Surrogate-model predictions

Crystal; Space group; System; Functional; Remark; Result
rutile GeO2; P42/mnm; As on Ge's site next to Sc on Ge's site; estimated HSE06 hybrid DFT; shallow levels aren't counted; charge-state transition level (+/0) referenced to the VBM 0.23 eV
rock salt magnesium oxide; -; Ga substitutional on Mg neighboring interstitial vanadium; ML-predicted HSE06 hybrid DFT; shallow levels aren't counted; charge-state transition level (+/0) referenced to the VBM 5.04 eV
monoclinic HZO (HfZrO4); No. 7; Cd substitutional on Hf neighboring interstitial C (Cd(Hf)–C(i)), alloy in an ordered configuration; estimated HSE06 hybrid DFT; shallow levels aren't counted; charge-state transition level (2−/4−) referenced to the VBM 4.1 eV
alpha-quartz silica; -; F substitutional on O neighboring interstitial Na (F(O)–Na(i)); ML-predicted HSE06 hybrid DFT; shallow levels aren't counted; charge-state transition level (2+/0) referenced to the VBM 3.79 eV
monoclinic HfO2; P21/c; Be on Hf's site next to Lu on Hf's site; ML-predicted HSE06 hybrid DFT; shallow levels aren't counted; charge-state transition level (0/−) referenced to the VBM 1.02 eV
4H-SiC; P63mc; Be on C's site next to Mg on C's site; surrogate HSE06 hybrid DFT; shallow levels aren't counted; charge-state transition level (0/−) referenced to the VBM 1.54 eV
zinc blende gallium arsenide; -; Li substitutional on Ga neighboring a Zn substitutional on Ga (Li(Ga)–Zn(Ga)); estimated HSE06 hybrid DFT; shallow levels aren't counted; charge-state transition level (2−/3−) referenced to the VBM 0.73 eV
cubic carbon (C); No. 227; O substitutional neighboring interstitial Fe (O(C)–Fe(i)); ML-predicted HSE06 hybrid DFT; shallow levels aren't counted; charge-state transition level (2+/+) referenced to the VBM 0.44 eV
tetragonal strontium titanate; No. 140; Li substitutional on Ti neighboring a Si substitutional on Sr (Li(Ti)–Si(Sr)); ML-estimated HSE06 hybrid DFT; shallow levels aren't counted; charge-state transition level (−/3−) referenced to the VBM 3.19 eV
diamond cubic Si; Fd-3m; interstitial C next to interstitial vanadium (V, which isn't a vacancy); ML-estimated HSE06 hybrid DFT; shallow levels aren't counted; charge-state transition level (0/−) referenced to the VBM 1.06 eV
wurtzite gallium nitride; No. 186; Cd substitutional on Ga neighboring a Ti substitutional on Ga (Cd(Ga)–Ti(Ga)); surrogate HSE06 hybrid DFT; shallow levels aren't counted; charge-state transition level (+/0) referenced to the VBM 0.06 eV
anatase titanium dioxide; No. 141; Sr substitutional on Ti neighboring interstitial C (Sr(Ti)–C(i)); surrogate HSE06 hybrid DFT; shallow levels aren't counted; charge-state transition level (3+/2+) referenced to the VBM 0.8 eV